# Estimates from a network trained on simulations for real and hypothetical materials (not calculations)

ML-r²SCAN predicts that tetragonal VOsZn in P4/nmm has a log moment slope with log volume of 4.53.
ML-r2SCAN+rVV10 gives C8H4Cl2CuN2S4 in C2/m a log moment slope with log volume of 0.07.
ML-r2SCAN+U gives triclinic V₂CrGeSbO₁₁ in P1̄ a log moment slope with log volume of 0.19.
ML-r²SCAN predicts that LaCrRh6 in P4/mmm has a log moment slope with log volume of 1.62.
ML-r²SCAN predicts that Co4SbPt4 in I4/mmm has a log moment slope with log volume of 0.50.
ML-r²SCAN predicts that monoclinic CaEu₃Sn₂Ru₃ in P2/m has a log moment slope with log volume of 0.12.
ML-r2SCAN+U gives trigonal NiPtAsO₆ in P3̄1c a log moment slope with log volume of 0.21.
ML-r²SCAN predicts that monoclinic Sc₂CoAgSn₂ in P2₁/m has a log moment slope with log volume of 1.63.
ML-r2SCAN+U predicts that Ce2Ge2O7 in P21/c has a log moment slope with log volume of 0.06.
ML-r2SCAN+U predicts that monoclinic LuScFeGeO₆ in Cm has a log moment slope with log volume of 0.06.
ML-r²SCAN gives spinel HgCr₂Se₄ a log moment slope with log volume of 0.46.
ML-r2SCAN+rVV10 gives triclinic CuPt₂F₁₂ in P1̄ a log moment slope with log volume of 0.03.
ML-r²SCAN gives tetragonal Hf₄NiSr₂ in I4/mcm a log moment slope with log volume of 1.50.
ML-r²SCAN predicts that Mg3Ag9Te4Ru2 in P-3m1 has a log moment slope with log volume of 2.06.
ML-r²SCAN predicts that triclinic CeRh₂ in P1 has a log moment slope with log volume of 3.79.
ML-r2SCAN+U gives triclinic Li₅Ti₂Mn₃CoO₁₂ in P1̄ a log moment slope with log volume of 0.19.
ML-r²SCAN predicts that tetragonal Ba₃ScMn₄Si₄ in P4mm has a log moment slope with log volume of 0.35.
ML-r²SCAN predicts that hexagonal Y₆CoAl₂ in P6̄2m has a log moment slope with log volume of 1.34.
ML-r2SCAN+U gives monoclinic BaInCoF₇ in Cc a log moment slope with log volume of -0.02.
ML-r²SCAN predicts that triclinic YMn₂Ge₁₃IrOs in P1̄ has a log moment slope with log volume of 1.97.
ML-r²SCAN predicts that CaNi2 in P6/mmm has a log moment slope with log volume of 2.06.
ML-r²SCAN predicts that trigonal Ti₃CoY₂ in P3̄m1 has a log moment slope with log volume of 3.35.
ML-r2SCAN+U gives hexagonal Co₃SnO₈ in P6₃mc a log moment slope with log volume of 0.90.
ML-r²SCAN gives cubic Ta₆Nb₉Zn₃Co₁₀Cu₂ in Fd3̄m a log moment slope with log volume of 2.79.